Learned estimates of DFT results for possibly hypothetical materials

Calculations on the β-Al0.75In0.5Ga0.75O3/β-(Al0.625Ga0.375)2O3 heterojunction, (010) orientation, at the in-plane lattice constant of β-Al0.75In0.5Ga0.75O3 with an ML model of a dielectric-dependent hybrid+SOC (remark: this method failed a lab check) yield an E_v(β-Al0.75In0.5Ga0.75O3) - E_v(β-Al1.25Ga0.75O3) of 0.07 eV.
With an ML model of a dielectric-dependent hybrid+SOC, we obtain for the SrGeO3/NaSbO3 heterojunction, (001) orientation, at the in-plane lattice constant of SrTiO3 (remark: this method failed a lab check) an E_v(SrGeO3) - E_v(NaSbO3) of 0.94 eV.
Calculations on the β-Al0.25In0.5Ga1.25O3/β-Al1.5In0.25Ga0.25O3 heterojunction, (010) orientation, at the in-plane lattice constant of β-Al0.5Ga1.5O3 with an ML model of a dielectric-dependent hybrid+SOC (remark: this method failed a lab check) yield an E_v(β-Al0.25In0.5Ga1.25O3) - E_v(β-Al1.5In0.25Ga0.25O3) of 0.37 eV.
Calculations on the NaTa0.25Sb0.75O3/CaHfO3 heterojunction, (001) orientation, at the in-plane lattice constant of LaInO3 with an ML model of a dielectric-dependent hybrid+SOC (remark: this method failed a lab check) yield an E_v(NaTa0.25Sb0.75O3) - E_v(CaHfO3) of 0.02 eV.
Calculations on the β-Ga2O3/β-(Al0.125Ga0.875)2O3 heterojunction, (−201) orientation, at the in-plane lattice constant of β-Al1.25In0.25Ga0.5O3 with an ML model of a dielectric-dependent hybrid+SOC (remark: this method failed a lab check) yield an E_v(β-Ga2O3) - E_v(β-Al0.25Ga1.75O3) of 0.02 eV.
Calculations on PbTiO3/LaAl0.5Sc0.5O3 on LaScO3(001) with an ML model of a dielectric-dependent hybrid+SOC (remark: this method failed a lab check) yield an E_v(PbTiO3) - E_v(LaAl0.5Sc0.5O3) of 1.13 eV.
With an ML model of a dielectric-dependent hybrid+SOC, we obtain for the NaTaO3/LaGaO3 heterojunction, (001) orientation, at the in-plane lattice constant of BaTiO3 (remark: this method failed a lab check) an E_v(NaTaO3) - E_v(LaGaO3) of -0.07 eV.
With an ML model of a dielectric-dependent hybrid+SOC, we obtain for the BiIn0.75Lu0.25O3/NaNbO3 heterojunction, (001) orientation, at the in-plane lattice constant of SrTiO3 (remark: this method failed a lab check) an E_v(BiIn0.75Lu0.25O3) - E_v(NaNbO3) of 1.05 eV.
With an ML model of a dielectric-dependent hybrid+SOC, we obtain for the K0.5Ag0.5Nb0.75Sb0.25O3/K0.5Na0.5TaO3 heterojunction, (001) orientation, at the in-plane lattice constant of GdScO3 (remark: this method failed a lab check) an E_v(K0.5Ag0.5Nb0.75Sb0.25O3) - E_v(K0.5Na0.5TaO3) of 0.27 eV.
Calculations on the KTa0.25Nb0.75O3/SrGeO3 heterojunction, (001) orientation, at the in-plane lattice constant of KTaO3 with an ML model of a dielectric-dependent hybrid+SOC (remark: this method failed a lab check) yield an E_v(KTa0.25Nb0.75O3) - E_v(SrGeO3) of -0.25 eV.
With an ML model of a dielectric-dependent hybrid+SOC, we obtain for β-Al0.25Ga1.75O3/β-Al0.5In0.5GaO3 on β-Ga2O3(010) (remark: this method failed a lab check) an E_v(β-Al0.25Ga1.75O3) - E_v(β-Al0.5In0.5GaO3) of -0.19 eV.
With an ML model of a dielectric-dependent hybrid+SOC, we obtain for the PbTiO3/KNbO3 heterojunction, (001) orientation, at the in-plane lattice constant of KTa0.5Sb0.5O3 (remark: this method failed a lab check) an E_v(PbTiO3) - E_v(KNbO3) of 0.99 eV.
Calculations on the β-Al0.75In0.5Ga0.75O3/β-(Al0.125Ga0.875)2O3 heterojunction, (001) orientation, at the in-plane lattice constant of β-AlIn0.5Ga0.5O3 with an ML model of a dielectric-dependent hybrid+SOC (remark: this method failed a lab check) yield an E_v(β-Al0.75In0.5Ga0.75O3) - E_v(β-Al0.25Ga1.75O3) of 0.02 eV.
Calculations on KNb0.25Sb0.75O3/YInO3 on LaInO3(001) with an ML model of a dielectric-dependent hybrid+SOC (remark: this method failed a lab check) yield an E_v(KNb0.25Sb0.75O3) - E_v(YInO3) of -0.28 eV.
With an ML model of a dielectric-dependent hybrid+SOC, we obtain for the La0.5Bi0.5AlO3/CaTiO3 heterojunction, (001) orientation, at the in-plane lattice constant of CaZr0.25Hf0.75O3 (remark: this method failed a lab check) an E_v(La0.5Bi0.5AlO3) - E_v(CaTiO3) of 0.03 eV.
Calculations on CaTiO3/CaHf0.5Ti0.5O3 on Ba0.5Sr0.5Zr0.25Ti0.75O3(001) with an ML model of a dielectric-dependent hybrid+SOC (remark: this method failed a lab check) yield an E_v(CaTiO3) - E_v(CaHf0.5Ti0.5O3) of 0.40 eV.
With an ML model of a dielectric-dependent hybrid+SOC, we obtain for the β-(Al0.75In0.25)2O3/β-(Al0.625Ga0.375)2O3 heterojunction, (−201) orientation, at the in-plane lattice constant of β-AlGaO3 (remark: this method failed a lab check) an E_v(β-Al1.5In0.5O3) - E_v(β-Al1.25Ga0.75O3) of 0.35 eV.
Calculations on the PbZrO3/AgSbO3 heterojunction, (001) orientation, at the in-plane lattice constant of GdScO3 with an ML model of a dielectric-dependent hybrid+SOC (remark: this method failed a lab check) yield an E_v(PbZrO3) - E_v(AgSbO3) of 0.28 eV.
With an ML model of a dielectric-dependent hybrid+SOC, we obtain for the β-(Al0.375Ga0.625)2O3/β-Al1.25In0.25Ga0.5O3 heterojunction, (010) orientation, at the in-plane lattice constant of β-Al0.25In0.25Ga1.5O3 (remark: this method failed a lab check) an E_v(β-Al0.75Ga1.25O3) - E_v(β-Al1.25In0.25Ga0.5O3) of 0.17 eV.
Calculations on the Sr0.5Ca0.5TiO3/YGa0.75Lu0.25O3 heterojunction, (001) orientation, at the in-plane lattice constant of NaNbO3 with an ML model of a dielectric-dependent hybrid+SOC (remark: this method failed a lab check) yield an E_v(Sr0.5Ca0.5TiO3) - E_v(YGa0.75Lu0.25O3) of 0.09 eV.
With an ML model of a dielectric-dependent hybrid+SOC, we obtain for the LaScO3/LaGaO3 heterojunction, (001) orientation, at the in-plane lattice constant of LaGaO3 (remark: this method failed a lab check) an E_v(LaScO3) - E_v(LaGaO3) of 0.14 eV.
With an ML model of a dielectric-dependent hybrid+SOC, we obtain for SrTiO3/AgSbO3 on SrZrO3(001) (remark: this method failed a lab check) an E_v(SrTiO3) - E_v(AgSbO3) of -0.21 eV.
With an ML model of a dielectric-dependent hybrid+SOC, we obtain for the SrZr0.5Sn0.5O3/KTaO3 heterojunction, (001) orientation, at the in-plane lattice constant of Ba0.5Sr0.5TiO3 (remark: this method failed a lab check) an E_v(SrZr0.5Sn0.5O3) - E_v(KTaO3) of -0.41 eV.
Calculations on the β-Ga2O3/β-(Al0.125Lu0.875)2Se3 heterojunction, (−201) orientation, at the in-plane lattice constant of β-Ga2O3 with an ML model of a dielectric-dependent hybrid+SOC (remark: this method failed a lab check) yield an E_v(β-Ga2O3) - E_v(β-Al0.25Lu1.75Se3) of -0.81 eV.
With an ML model of a dielectric-dependent hybrid+SOC, we obtain for β-Al1.25In0.5Ga0.25O3/β-In0.5Ga1.5O3 on β-AlIn0.25Ga0.75O3(001) (remark: this method failed a lab check) an E_v(β-Al1.25In0.5Ga0.25O3) - E_v(β-In0.5Ga1.5O3) of -0.26 eV.
Calculations on KTaO3/AgNbO3 on LaAl0.75In0.25O3(001) with an ML model of a dielectric-dependent hybrid+SOC (remark: this method failed a lab check) yield an E_v(KTaO3) - E_v(AgNbO3) of -1.20 eV.
Calculations on the β-AlIn0.25Ga0.75O3/β-Al0.75In0.5Ga0.75O3 heterojunction, (001) orientation, at the in-plane lattice constant of β-Al0.75Ga1.25O3 with an ML model of a dielectric-dependent hybrid+SOC (remark: this method failed a lab check) yield an E_v(β-AlIn0.25Ga0.75O3) - E_v(β-Al0.75In0.5Ga0.75O3) of -0.30 eV.
With an ML model of a dielectric-dependent hybrid+SOC, we obtain for the β-Al1.5In0.25Ga0.25O3/β-Al1.25In0.5Ga0.25O3 heterojunction, (010) orientation, at the in-plane lattice constant of β-Al0.25Ga1.75O3 (remark: this method failed a lab check) an E_v(β-Al1.5In0.25Ga0.25O3) - E_v(β-Al1.25In0.5Ga0.25O3) of -0.06 eV.
With an ML model of a dielectric-dependent hybrid+SOC, we obtain for the β-Al1.25In0.5Ga0.25O3/β-Al0.75In0.25GaO3 heterojunction, (001) orientation, at the in-plane lattice constant of β-Al1.5In0.25Ga0.25O3 (remark: this method failed a lab check) an E_v(β-Al1.25In0.5Ga0.25O3) - E_v(β-Al0.75In0.25GaO3) of -0.04 eV.
Calculations on β-Ga2O3/β-Al1.25Ga0.75O3 on β-Ga2O3(001) with an ML model of a dielectric-dependent hybrid+SOC (remark: this method failed a lab check) yield an E_v(β-Ga2O3) - E_v(β-Al1.25Ga0.75O3) of 0.19 eV.
With an ML model of a dielectric-dependent hybrid+SOC, we obtain for the YGaO3/Ba0.5Pb0.5TiO3 heterojunction, (001) orientation, at the in-plane lattice constant of GdScO3 (remark: this method failed a lab check) an E_v(YGaO3) - E_v(Ba0.5Pb0.5TiO3) of -0.96 eV.
With an ML model of a dielectric-dependent hybrid+SOC, we obtain for the β-Al0.25In0.5Ga1.25O3/β-(Al0.75In0.25)2O3 heterojunction, (−201) orientation, at the in-plane lattice constant of β-Ga2O3 (remark: this method failed a lab check) an E_v(β-Al0.25In0.5Ga1.25O3) - E_v(β-Al1.5In0.5O3) of 0.44 eV.